Estimated by a model fitted to DFT

Within ML-estimated hybrid DFT (HSE06), Ti on Hf's site next to interstitial Cu in monoclinic HfO2 in P21/c is found to have a binding energy (isolated defects minus complex) for E<sub>F</sub> = E<sub>v</sub> + E<sub>g</sub>/2 of 0.41 eV. Within estimated hybrid DFT (HSE06), the C–B complex (C<sub>O</sub>–B<sub>Al</sub>) in theta-Al<sub>2</sub>O<sub>3</sub> (remark: shallow levels aren't counted) is found to have an ε(2+/3+) − E<sub>v</sub> of 1.79 eV. Within surrogate hybrid DFT (HSE06), the P–Hf complex (P<sub>C</sub>–Hf<sub>C</sub>) in 4H-SiC (remark: shallow levels aren't counted) is found to have an ε(+/2+) − E<sub>v</sub> of 1.11 eV.